Predictions of a model fitted to DFT for known or invented materials

compound; symmetry; case; method; energy of formation [eV]
LaZrSbO6; P312; neutral O vacancy, O-rich; ML-HSE06; 3.86
Cr3As; I-4; neutral Cr vacancy defect, under chromium-rich conditions; ML-r2SCAN; 0.29
Ru2V3As10; Pna21; neutral As vacancy, As-rich; ML-r2SCAN; 1.96
SmYAs2O2; P4/mmm; neutral As vacancy defect, under arsenic-rich conditions; ML-r²SCAN+rVV10; 0.23